These calculated values have been blurred a little, so none is exact.

Approximate r2SCAN+rVV10 with HSE06 band edges electron barrier for Co(0001) on an Al2SiO5(001) (andalusite structure) substrate: about 3.91 eV.
This section concerns diffusion of As-site Se via As vacancies in cubic AlAs (aluminum arsenide) (No. 216, zinc-blende, doubly positive) (remark: The guest and the vacancy have formal charges of one sign, so they may repel, and be kept together only by the definition), whose migration barrier (in all three dimensions) in approximate DFT (r2SCAN) is about 2.5 eV.
With the approximate hybrid DFT (HSE06) functional, the transition level above valence band (+4/+2) for an oxygen divacancy (Va_{O}–Va_{O}) in rhombohedral perovskite lanthanum aluminate works out to about 3.4 eV.
Evaluating the binding energy (positive if they attract) (between neutral defects) for La on Hf's site next to Sr on Hf's site in monoclinic HfO2 (P21/c) (remark: the host may rearrange around La_Hf–Sr_Hf(0); the host may rearrange around Sr_Hf(0)) with approximate hybrid DFT (HSE06) gives 0.4 eV.
For a La–H defect pair (La_{Hf}–H_{i}) in zircon-type hafnium silicate, the approximate PBE0 binding energy (positive if they attract) (La_Hf(+1) + H_i(+1) → La_Hf–H_i(+2)) is about 0.16 eV.
The approximate DFT (r2SCAN) value of the upper bound on the migration barrier (in all three dimensions) for P hopping between interstitial positions in tetragonal ZrSiO4 (zirconium silicate) (No. 141, zircon-type, singly negative) is 1.8 eV.
At the approximate DFT (r2SCAN) level, the segregation energy at the deepest site for the Au(Na) alloy at 400 K is about -0.03 eV.
When Cu as an interstitial at the interface of Al0.25Ga0.75N on GaN(0001) (2.85×10¹⁴ per cm²) is treated with approximate DFT (r2SCAN), the segregation energy (from the interior of GaN) is about 0.0 eV.
Using approximate DFT (r2SCAN), we find that the segregation energy (from the interior of GaAs) for the Al0.5Ga0.5As/GaAs(001) heterostructure with an interfacial As atom replaced by Te (sheet concentration of 1.56×10¹⁴ atoms/cm²) is 0.02 eV.
According to approximate r2SCAN with hybrid band edges, the hole barrier for amorphous Al0.6Sc0.4O1.5/4H-SiC (remark: a learned potential made the glass) equals 1.96 eV.
The table lists the approximate hybrid DFT (HSE06) binding energy (positive if they attract) (Fermi level at mid-gap) for a Lu–Mg defect pair (Lu_{Hf}–Mg_{Hf}) in monoclinic hafnium oxide as -0.2 eV.
Approximate DFT (r2SCAN) transition level above valence band (+1/0) for a Sc–W defect pair (Sc_{Hf}–W_{Hf}) in m-hafnium oxide: about 2.57 eV.
System: the orthorhombic Ag2BaSnS4(010)/hexagonal LaBr3(10-10) interface; functional: approximate r2SCAN+rVV10 with HSE06 band edges; conduction offset (film less substrate): -0.44 eV.
Within approximate DFT (r2SCAN), the unrelaxed work of separation for crystalline V3ZrC4/amorphous ZrO2 (remark: a learned potential made the glass) comes to 1.32 J/m².
If you need the conduction offset (film less substrate) for P42/mnm MgF2(110) on Pnnm PtO2(110), approximate r2SCAN+rVV10 with HSE06 band edges gives 4.08 eV.
Modelling CoSi2 on Si(001), with C segregated at the interface (remark: this method failed its lab check) with approximate r2SCAN with HSE06 band edges, one finds that the hole barrier is about 0.3 eV.
